1. Ca3Sc2O9 in No. 1: ML-r2SCAN+U Poisson ratio 0.31
2. Pt2RhAl in P4/mmm: ML-r2SCAN Poisson ratio 0.31
3. La4NBi2 in No. 139: ML-r2SCAN+rVV10 Poisson ratio 0.31
4. Mn4V3P4 in No. 71: ML-r2SCAN Poisson ratio 0.21
5. Sn4Ag4Ca2La in No. 174: ML-r2SCAN Poisson ratio 0.30
6. AlZn2Rh4Zr in No. 123: ML-r2SCAN Poisson ratio 0.31
7. GaZn30Zr7La2 in No. 65: ML-r2SCAN Poisson ratio 0.26
8. Mg2Cu3Zn in P-3m1: ML-r2SCAN+rVV10 Poisson ratio 0.31
9. MnH10C8N2O7 in No. 4: ML-r2SCAN+rVV10 Poisson ratio 0.32
10. Au2InHf3 in No. 220: ML-r2SCAN Poisson ratio 0.34
11. Al2Ca2Sr in No. 129: ML-r2SCAN Poisson ratio 0.26
12. VULiO6 in No. 14: ML-r2SCAN Poisson ratio 0.26
13. ZnRh4NbMg4 in No. 65: ML-r2SCAN Poisson ratio 0.29
14. Pt6Co10Ga6V9 in No. 166: ML-r2SCAN Poisson ratio 0.31
15. LaBiS3 in P21/m: ML-r2SCAN+rVV10 Poisson ratio 0.31
16. CrLa2SbO7 in No. 74: ML-r2SCAN+U Poisson ratio 0.28
17. ZnMo6Pt6 in C2/m: ML-r2SCAN+rVV10 Poisson ratio 0.29
18. TcNbBaBr in No. 227: ML-r2SCAN+rVV10 Poisson ratio 0.32
19. SnSc3N2 in No. 194: ML-r2SCAN Poisson ratio 0.21
20. AgIn3As2Se2 in P2: ML-r2SCAN+rVV10 Poisson ratio 0.35
21. CuIr3La2Si4 in No. 115: ML-r2SCAN Poisson ratio 0.36
22. Li6Sm2In2SnSb5 in R-3m: ML-r2SCAN Poisson ratio 0.25
23. AlF3 in P6/mmm: ML-r2SCAN Poisson ratio 0.24
24. V8DyO12 in No. 140: ML-r2SCAN+U Poisson ratio 0.32